Estimates for ideal, clean interfaces

When SrCO3 (101) [Pnma] on MgSiN2 (010) [Pna21] is calculated with ML-estimated r2SCAN+rVV10, the ideal work of separation is 1.1 J m⁻². When Al(001) on In2O3(11−20) (corundum structure) is calculated with ML-estimated r2SCAN+rVV10 (remark: this method failed a lab check: a work of adhesion's change between two substrates), the ideal work of separation is 2.5 J m⁻². We ran ML-estimated r2SCAN+rVV10 on Nb3Sn (111) [Pm-3n] on Rb2PbCl6 (111) [Fm-3m] (remark: this method failed a lab check: work of separation) and found that its ideal work of separation is 2.4 J m⁻². When Ho (10-10) [P63/mmc] on Ti5Si3 (10-11) [P63/mcm] is calculated with ML-estimated r2SCAN+rVV10, the ideal work of separation is 3 J m⁻². We ran ML-estimated r2SCAN+rVV10 on Nb5Te4 (110) [I4/m] on SiO2 (100) [I-42d] (remark: this method failed a lab check: work of separation) and found that its ideal work of separation is 1.1 J m⁻². We ran ML-estimated r2SCAN+rVV10 on I4/mmm TiAl3(001) on Cmc21 K2Se3(010) (remark: this method failed a lab check: work of separation) and found that its ideal work of separation is 2.3 J m⁻². We ran ML-estimated r2SCAN+rVV10 on R-3m Bi4Se3(0001) on Fd-3m YPt2(100) and found that its ideal work of separation is 1.6 J m⁻². When RuAl (100) [Pm-3m] on CrSi2 (10-10) [P6222] is calculated with ML-estimated r2SCAN+rVV10 (remark: this method failed a lab check: work of separation), the ideal work of separation is 6.1 J m⁻². When IrGe4 (10-10) [P3121] on Sb2Te3 (0001) [R-3m] is calculated with ML-estimated r2SCAN+rVV10 (remark: this method failed a lab check: work of separation), the ideal work of separation is 0.7 J m⁻². When TiAl3 (001) [I4/mmm] on Nb3Ge (110) [Pm-3n] is calculated with ML-estimated r2SCAN+rVV10, the ideal work of separation is 4 J m⁻². We ran ML-estimated r2SCAN+rVV10 on ZrC (100) [Fm-3m] on CdBr2 (0001) [P63mc] (remark: this method failed a lab check: work of separation) and found that its ideal work of separation is 0.4 J m⁻². When ZrRh3 (111) [Pm-3m] on AlInN2 (010) [Pmc21] [wurtzite (10-10)] is calculated with ML-estimated r2SCAN+rVV10 (remark: this method failed a lab check: work of separation), the ideal work of separation is 2.9 J m⁻². We ran ML-estimated r2SCAN+rVV10 on ZrN (100) [Fm-3m] on Zr2Si (001) [I4/mcm] and found that its ideal work of separation is 3.3 J m⁻². When Fm-3m Cu(111) on Pbcn W2C(111) is calculated with ML-estimated r2SCAN+rVV10, the ideal work of separation is 3.7 J m⁻². We ran ML-estimated r2SCAN+rVV10 on LaGa2 (0001) [P6/mmm] on Ti2GaN (0001) [P63/mmc] and found that its ideal work of separation is 3.6 J m⁻². We ran ML-estimated r2SCAN+rVV10 on I4/mcm Cr5B3(001) on Pnnm CuSe2(010) and found that its ideal work of separation is 3.9 J m⁻². We ran ML-estimated r2SCAN+rVV10 on Au (111) [Fm-3m] on Sb2AsS2 (20-1) [C2/m] (remark: this method failed a lab check: work of separation) and found that its ideal work of separation is 0.9 J m⁻². We ran ML-estimated r2SCAN+rVV10 on SiTe2 (10-10) [P-3m1] on Te (10-10) [P3121] (remark: this method failed a lab check: work of separation) and found that its ideal work of separation is 0.2 J m⁻². When the Sc (0001)–Mo-terminated MoB2 (0001) interface is calculated with ML-estimated r2SCAN+rVV10 (remark: this method has passed no lab check, and failed one on pairs that react), the ideal work of separation is 3.7 J m⁻². We ran ML-estimated r2SCAN+rVV10 on TiSi2 (010) [Fddd] on Pd5B2 (100) [C2/c] and found that its ideal work of separation is 3.4 J m⁻². We ran ML-estimated r2SCAN+rVV10 on Ti3AlC (100) [Pm-3m] on Pt (111) [Fm-3m] and found that its ideal work of separation is 5.1 J m⁻². We ran ML-estimated r2SCAN+rVV10 on I41/amd TbAsO4(100) on Cmcm CaSO4(001) and found that its ideal work of separation is 0.9 J m⁻². When Li(110) on LiAlO2(100) (γ-LiAlO2 structure) is calculated with ML-estimated r2SCAN+rVV10 (remark: this method failed a lab check: a work of adhesion's change between two substrates), the ideal work of separation is 0.5 J m⁻². We ran ML-estimated r2SCAN+rVV10 on HgF2 (110) [Fm-3m] on K2Pt (110) [Fm-3m] and found that its ideal work of separation is 1.8 J m⁻². When TaP (101) [I41md] on Ag3Sn (021) [Pmmn] is calculated with ML-estimated r2SCAN+rVV10, the ideal work of separation is 2 J m⁻². When SrCuAs (0001) [P63/mmc] on CuGaS2 (110) [I-42d] is calculated with ML-estimated r2SCAN+rVV10, the ideal work of separation is 0.8 J m⁻². When Ag5SbS4 (110) [Cmc21] on SiO2 (101) [I-42d] is calculated with ML-estimated r2SCAN+rVV10, the ideal work of separation is 1.6 J m⁻². When Pm-3m NbRh3(100) on Fm-3m RbI(100) is calculated with ML-estimated r2SCAN+rVV10 (remark: this method failed a lab check: work of separation), the ideal work of separation is 0.8 J m⁻². We ran ML-estimated r2SCAN+rVV10 on Pt2Te3 (0001) [R-3m] on LaOS (111) [Cmce] (remark: this method failed a lab check: work of separation) and found that its ideal work of separation is 0.5 J m⁻². When Nb3Pt (110) [Pm-3n] on RbSmSe2 (10-14) [R-3m] is calculated with ML-estimated r2SCAN+rVV10 (remark: this method failed a lab check: work of separation), the ideal work of separation is 1.8 J m⁻². We ran ML-estimated r2SCAN+rVV10 on Ir (111) [Fm-3m] on Co2MnGa (111) [Fm-3m] and found that its ideal work of separation is 5.4 J m⁻². We ran ML-estimated r2SCAN+rVV10 on HoAs (100) [Fm-3m] on SrPd2 (111) [Fd-3m] and found that its ideal work of separation is 1.4 J m⁻².